Machine-learning estimates, not calculations

According to ML-DFT-HSE06, the Cu-Ag pair (Cu_Hf–Ag_Hf) in monoclinic HfO2 [No. 14] has a pairing energy (energy released on pairing) for Fermi level at the host's own trapped hole's level of 0.47 eV.
According to estimated DFT-HSE06, the O-C pair (O_i–C_i) in low quartz (SiO2) has a pairing energy (energy released on pairing) for EF at the CBM of -1.66 eV.
According to surrogate DFT-HSE06, the Fe-vacancy pair (Fe_i–V_Mo) in 2H-MoS2 [No. 194] has a pairing energy (energy released on pairing) for EF at midgap of 2.63 eV.
According to ML-predicted DFT-HSE06, the Sn-Re pair (Sn_B–Re_B) in c-BN has a pairing energy (energy released on pairing) for Re_B[-] + Sn_B[-] → (Re_B-Sn_B)[2-] of 1.33 eV.
At the ML-estimated DFT-HSE06 level, the O-F pair (O_i–F_i) in beta-Ga2O3 shows a pairing energy (energy released on pairing) for Fermi level at the host's own trapped hole's level of 0.3 eV.
According to estimated DFT-HSE06, the Si-Be pair (Si_Hf–Be_Hf) in HfZrO4 [No. 7] (alloy with ordered site occupancy) has a pairing energy (energy released on pairing) for Be_Hf[+] + Si_Hf[+] → (Be_Hf-Si_Hf)[2+] of 0.95 eV.
According to estimated DFT-HSE06, the H-Be pair (H_i–Be_W) in 2H-WSe2 [No. 194] has a pairing energy (energy released on pairing) for Be_W[-] + H_i[+] → (Be_W-H_i)[0] of 0.94 eV.
At the ML-predicted DFT-HSE06 level, N on As's site next to Sn on In's site in CuAu-I ordered InGaAs2 [P-4m2] (an ordered alloy) shows a pairing energy (energy released on pairing) for N_As[0] + Sn_In[+] + 2 e⁻ → (N_As-Sn_In)[-] of -0.01 eV.
According to ML-predicted DFT-HSE06, the Se-P pair (Se_N–P_N) in hexagonal GaN has a pairing energy (energy released on pairing) for P_N[0] + Se_N[+] → (P_N-Se_N)[+] of -0.02 eV.
According to surrogate DFT-HSE06, the W-Li pair (W_Al–Li_Al) in alpha-Al2O3 [No. 167] has a pairing energy (energy released on pairing) for Li_Al[0] + W_Al[3+] → (Li_Al-W_Al)[3+] of 0.67 eV.
According to ML-estimated DFT-HSE06, Al on Si's site next to a vacancy of Si in diamond cubic Si [Fd-3m] has a pairing energy (energy released on pairing) for neutral pair from neutral constituents of 1.76 eV.
At the estimated DFT-HSE06 level, the Mg-C pair (Mg_Si–C_N) in β-Si3N4 [No. 176] shows a pairing energy (energy released on pairing) for EF at the VBM of 2.73 eV.
According to ML-predicted DFT-HSE06, the vacancy-vacancy pair (V_O–V_O) in HfSiO4 [No. 141] has a pairing energy (energy released on pairing) for V_O[0] + V_O[0] → (V_O-V_O)[0] of 0.29 eV.
At the surrogate DFT-HSE06 level, the S-S pair (S_O–S_O) in hexagonal La2O3 [No. 164] shows a pairing energy (energy released on pairing) for S_O[-] + S_O[-] → (S_O-S_O)[2-] of 0.46 eV.
At the surrogate DFT-HSE06 level, the Ga-F pair (Ga_In–F_P) in zinc-blende InP shows a pairing energy (energy released on pairing) for F_P[0] + Ga_In[0] → (F_P-Ga_In)[0] of 0.44 eV.
At the ML-estimated DFT-HSE06 level, vanadium in an interstitial position paired with S at the O position in cubic Y2O3 shows a pairing energy (energy released on pairing) for S_O[2+] + vanadium_i[3+] → (S_O-vanadium_i)[5+] of -1.13 eV.
At the surrogate DFT-HSE06 level, the In-Ag pair (In_C–Ag_Si) in 3C-SiC [No. 216] shows a pairing energy (energy released on pairing) for Ag_Si[0] + In_C[2+] → (Ag_Si-In_C)[2+] of 2.24 eV.
At the estimated DFT-HSE06 level, the Zn-Cd pair (Zn_Ga–Cd_Ga) in zinc-blende GaAs shows a pairing energy (energy released on pairing) for Cd_Ga[-] + Zn_Ga[-] + h⁺ → (Cd_Ga-Zn_Ga)[-] of -0.02 eV.
According to surrogate DFT-HSE06, F on C's site next to a vacancy of C in C [Fd-3m] has a pairing energy (energy released on pairing) for F_C[+] + V_C[0] → (F_C-V_C)[+] of 5.74 eV.
At the estimated DFT-HSE06 level, the Se-As pair (Se_N–As_N) in wurtzite AlN shows a pairing energy (energy released on pairing) for neutral pair from neutral constituents of 0.18 eV.
At the ML-DFT-HSE06 level, Ba on Si's site next to Zn on Si's site in Si2N2O [Cmc21] shows a pairing energy (energy released on pairing) for Ba_Si[2-] + Zn_Si[2-] → (Ba_Si-Zn_Si)[4-] of -1.79 eV.
According to estimated DFT-HSE06, the Cl-Si pair (Cl_i–Si_Sn) in romarchite (SnO) has a pairing energy (energy released on pairing) for neutral pair from neutral constituents of 0.62 eV.
At the ML-DFT-HSE06 level, the Re-F pair (Re_Sc–F_O) in cubic Sc2O3 [No. 206] shows a pairing energy (energy released on pairing) for F_O[+] + Re_Sc[0] → (F_O-Re_Sc)[+] of 0.11 eV.
At the surrogate DFT-HSE06 level, the Mg-Ba pair (Mg_Zr–Ba_Zr) in monoclinic ZrO2 shows a pairing energy (energy released on pairing) for Fermi level at the host's own trapped hole's level of 0.39 eV.
According to ML-estimated DFT-HSE06, the Co-F pair (Co_i–F_O) in rock-salt MgO has a pairing energy (energy released on pairing) for neutral pair from neutral constituents of 1.5 eV.